N$_4$In$_3$Sn (Pmm2, orthorhombic) by ML-r2SCAN -> enthalpy of formation 0.00 eV/atom
Ba$_8$Sb$_{15}$PtO$_{32}$ (C2/m, monoclinic) by ML-r2SCAN -> enthalpy of formation -1.92 eV/atom
MgMn$_2$Se$_3$ (P6$_3$/mcm, hexagonal) by ML-r2SCAN -> enthalpy of formation -1.08 eV/atom
Sr$_2$Ni(SeO$_3$)$_3$ (P$\bar{1}$, triclinic) by ML-r2SCAN+U -> enthalpy of formation -1.79 eV/atom
VOs3B8 (P63/mmc) by ML-PBEsol -> enthalpy of formation -0.41 eV/atom
ZnH(BH4) (C2221) by ML-r2SCAN -> enthalpy of formation -0.01 eV/atom
HoMn6Zn3Rh3 (I4/mmm) by ML-r2SCAN -> enthalpy of formation -0.37 eV/atom
TiNb$_2$Pt$_4$ (I4/mmm, tetragonal) by ML-r2SCAN -> enthalpy of formation -0.80 eV/atom